{"formula": "cubic pyrochlore Ca2Ta2O7(110)/orthorhombic Fe3Al2Si4(010) stack", "xc": "ML-r2SCAN+rVV10", "shortest nearest-neighbor distance across the interface [angstrom]": 1.8}
{"formula": "R-3m PtCoO2(0001) on P-6m2 MoP(10-11), fit 4", "xc": "ML-r2SCAN+rVV10", "shortest nearest-neighbor distance across the interface [angstrom]": 2.3}
{"formula": "hexagonal Zr(0001)/hexagonal CaIn2P2(0001) stack", "xc": "ML-r2SCAN+rVV10", "shortest nearest-neighbor distance across the interface [angstrom]": 2.8}
{"formula": "R-3m NaTlO2(10-14) on Pbca ZnSb(001)", "xc": "ML-r2SCAN+rVV10", "shortest nearest-neighbor distance across the interface [angstrom]": 1.9}
{"formula": "B1 MgO(100)/hexagonal Ru(0001) stack", "xc": "ML-r2SCAN+rVV10", "shortest nearest-neighbor distance across the interface [angstrom]": 2.4}
{"formula": "tetragonal CrO2(100)/kesterite-type Cu2ZnGeTe4(100) stack", "xc": "ML-r2SCAN+rVV10", "shortest nearest-neighbor distance across the interface [angstrom]": 1.8}
{"formula": "Imma Ca3GeO(110) on P-3m1 Ge2As2Te5(0001)", "xc": "ML-r2SCAN+rVV10", "shortest nearest-neighbor distance across the interface [angstrom]": 2.9}
{"formula": "cubic SnTe(110)/monoclinic Al2O3(100) stack", "xc": "ML-r2SCAN+rVV10", "shortest nearest-neighbor distance across the interface [angstrom]": 3.3}
{"formula": "trigonal Ta2C(0001)/cubic BaSnO3(100) stack", "xc": "ML-r2SCAN+rVV10", "shortest nearest-neighbor distance across the interface [angstrom]": 2.1}
{"formula": "cubic CaF2(110)/orthorhombic AlGaN2(010) [wurtzite (10-10)] stack", "xc": "ML-r2SCAN+rVV10", "shortest nearest-neighbor distance across the interface [angstrom]": 1.9}
{"formula": "cubic GeTe(110)/tetragonal AgYTe2(100) stack", "xc": "ML-r2SCAN+rVV10", "shortest nearest-neighbor distance across the interface [angstrom]": 2.8}
{"formula": "F-43m BeSe(110) on P-3m1 MgAl2C2(10-11), fit 3", "xc": "ML-r2SCAN+rVV10", "shortest nearest-neighbor distance across the interface [angstrom]": 1.8}
{"formula": "rutile-type IrO2(100)/tetragonal Cu2ZnGeSe4(101) stack", "xc": "ML-r2SCAN+rVV10", "shortest nearest-neighbor distance across the interface [angstrom]": 1.9}
{"formula": "cubic CaF2(110)/orthorhombic Ca2SiO4(100) stack", "xc": "ML-r2SCAN+rVV10", "shortest nearest-neighbor distance across the interface [angstrom]": 2.2}
{"formula": "rhombohedral RbLaS2(10-11)/cubic SrTiO3(110) stack", "xc": "ML-r2SCAN+rVV10", "shortest nearest-neighbor distance across the interface [angstrom]": 2.4}
{"formula": "cubic LiCl(100)/SiO2(100) [P4_12_12] stack", "xc": "ML-r2SCAN+rVV10", "shortest nearest-neighbor distance across the interface [angstrom]": 1.8}
{"formula": "orthorhombic Bi2TeO5(100)/t-HfO2(100) stack", "xc": "ML-r2SCAN+rVV10", "shortest nearest-neighbor distance across the interface [angstrom]": 2.2}
{"formula": "hexagonal C(0001)/rhombohedral Ti8C5(0001) stack", "xc": "ML-r2SCAN+rVV10", "shortest nearest-neighbor distance across the interface [angstrom]": 2.2}
{"formula": "orthorhombic Au2O3(010)/rhombohedral BiI3(0001) stack, lattice match 2", "xc": "ML-r2SCAN+rVV10", "shortest nearest-neighbor distance across the interface [angstrom]": 2.1}
{"formula": "cubic CsCl(110)/tetragonal ZnSnP2(100) stack", "xc": "ML-r2SCAN+rVV10", "shortest nearest-neighbor distance across the interface [angstrom]": 2.7}
{"formula": "cubic Sc2O3(110)/cubic LuNiSb(110) stack", "xc": "ML-r2SCAN+rVV10", "shortest nearest-neighbor distance across the interface [angstrom]": 2.0}
{"formula": "antifluorite K2Te(111)/orthorhombic Rb2Se3(110) stack", "xc": "ML-r2SCAN+rVV10", "shortest nearest-neighbor distance across the interface [angstrom]": 3.2}
{"formula": "P4/mmm FePd(100) on P42/mbc SeO2(100)", "xc": "ML-r2SCAN+rVV10", "shortest nearest-neighbor distance across the interface [angstrom]": 1.9}
{"formula": "hexagonal Hf(0001)/trigonal Ta2C(01-11) stack", "xc": "ML-r2SCAN+rVV10", "shortest nearest-neighbor distance across the interface [angstrom]": 2.3}
{"formula": "hexagonal V2AlC(0001)/trigonal Ta2C(01-11) stack", "xc": "ML-r2SCAN+rVV10", "shortest nearest-neighbor distance across the interface [angstrom]": 2.2}
{"formula": "orthorhombic Cr3C2(001)/tetragonal AlGaAs2(100) [zincblende (110)] stack", "xc": "ML-r2SCAN+rVV10", "shortest nearest-neighbor distance across the interface [angstrom]": 2.3}
{"formula": "tetragonal Ba2ZnN2(001)/orthorhombic Ag3PS4(100) stack", "xc": "ML-r2SCAN+rVV10", "shortest nearest-neighbor distance across the interface [angstrom]": 2.1}
{"formula": "P-3m1 Ag2F(01-11) on P63mc CdS(10-10)", "xc": "ML-r2SCAN+rVV10", "shortest nearest-neighbor distance across the interface [angstrom]": 2.2}
{"formula": "Pnma PdSi(101) on Pm-3m ScF3(100)", "xc": "ML-r2SCAN+rVV10", "shortest nearest-neighbor distance across the interface [angstrom]": 1.8}
{"formula": "rhombohedral MgTiO3(0001)/hexagonal MoC(11-20) stack, lattice match 3", "xc": "ML-r2SCAN+rVV10", "shortest nearest-neighbor distance across the interface [angstrom]": 2.1}
{"formula": "hexagonal Li3P(0001)/cubic BN(100) stack, lattice match 2", "xc": "ML-r2SCAN+rVV10", "shortest nearest-neighbor distance across the interface [angstrom]": 1.8}
{"formula": "cubic ZrN(100)/tetragonal Co2B(211) stack", "xc": "ML-r2SCAN+rVV10", "shortest nearest-neighbor distance across the interface [angstrom]": 2.0}